ML-DFT (r2SCAN) predicts that ErPrV2O8 in I-4m2 has a v_m of 3.36 km s⁻¹.

ML-DFT (r2SCAN) predicts that trigonal Np18Bi2SeS15 in P3 has a v_m of 2.30 km s⁻¹.

ML-DFT (r2SCAN) gives Cu3W2O9 in Pnma a v_m of 2.47 km s⁻¹.

ML-DFT (r2SCAN) predicts that Tb3Sn3Sb4 in I-43d has a v_m of 2.22 km s⁻¹.